Note: every value here is a machine-learned estimate of the named method's result; none was calculated or measured. Some random noise has been added.

For the binding energy (drop in energy from two distant neutral defects to one neutral pair) of a defect pair in zinc-blende InP with vanadium substituting for In next to an extra Zn atom between lattice sites, surrogate HSE06 yields 0.6 eV.
Question: For Br on the As sublattice with the Nb interstitial as its nearest neighbour in zinc-blende BAs, what is the binding energy (energy released when two neutral defects form a neutral pair) in surrogate HSE06? Answer: about 1.3 eV.
The entry for θ-Al2O3 with Br occupying one O site sitting right next to one Pt atom in an interstitial position records the surrogate HSE06 pair binding energy (neutral charge states, negative if unbound) as -0.2 eV.
Based on surrogate HSE06, the neutral-pair binding energy (positive when the pair is more stable than its separate neutral parts) for ZrSiO4 (I41/amd) with Hf at an interstitial site sitting right next to P substituting for O is estimated at about 4.8 eV.
Surrogate HSE06 predicts the defect binding energy (pair and separate parts all uncharged, positive means bound) for a single F atom replacing O with a single Hf atom replacing Sn as its nearest neighbour in litharge-type SnO to be 0.3 eV.
Based on surrogate HSE06, the pair dissociation energy (energy needed to split the neutral pair into isolated neutral defects) for litharge-type SnO containing an interstitial N atom and one Na atom in place of a host Sn atom as nearest neighbours is estimated at 0.8 eV.
The neutral binding energy (referenced to the two isolated neutral defects, positive if pairing is favoured) that surrogate HSE06 assigns to Y on the Hf sublattice and an interstitial Cu atom side by side in monoclinic HfO2 is 5.3 eV.
Our surrogate HSE06 estimate of the defect-pair binding energy for a single Ba atom replacing Be immediately neighbouring substitutional C on the O site in wurtzite BeO (remark: all defects neutral) is 1.49 eV.
For reference, the surrogate HSE06 complex binding energy (sum of the two neutral formation energies minus that of the neutral pair) for the C interstitial next to the Pt_i defect in bixbyite In2O3 is 3.37 eV.
Surrogate HSE06 | the nearest-neighbour pair of the Br_S substitutional defect and the C_S substitutional defect in MoS2 (P63/mmc) | binding energy (cost of moving the two defects far apart, all species neutral) | 1.0 eV
In this work, the pair stabilization energy (energy saved by combining two neutral defects into a neutral complex) for monolayer MoS2 with one C atom in place of a host S atom sitting right next to Pd at a site normally held by Mo at the surrogate HSE06 level is 2.0 eV.
What does surrogate HSE06 give for the pairing energy (isolated neutral defects minus neutral pair, positive if bound) of the nearest-neighbour pair of an extra Li atom between lattice sites and the Si_La substitutional defect in La2O3? -0.3 eV.
With the surrogate HSE06 functional, the binding energy (energy released when two neutral defects form a neutral pair) for Mo substituting for Ge and Na at an interstitial site in adjacent positions in the GeO2 (P42/mnm) lattice works out to 3.0 eV.
Next is S at an interstitial site as a nearest neighbour of one O atom in an interstitial position in InGaAs2, where surrogate HSE06 puts the pairing energy (isolated neutral defects minus neutral pair, positive if bound) at 0.74 eV.
For hexagonal La2O3 with one vanadium atom in an interstitial position sitting right next to F at a site normally held by O, the binding energy (neutral pair relative to its separate neutral parts, positive if bound) at the surrogate HSE06 level of theory is about 0.3 eV.
[surrogate HSE06] The binding energy (drop in energy from two distant neutral defects to one neutral pair) for a complex of P occupying one O site and an interstitial vanadium atom at nearest-neighbour separation in BeO is about 6.7 eV.
Our surrogate HSE06 estimate of the binding energy for the Y_Te substitutional defect with an added Ti atom on top of the layer as its nearest neighbour in monolayer MoTe2 (remark: all defects neutral) is about 1.3 eV.
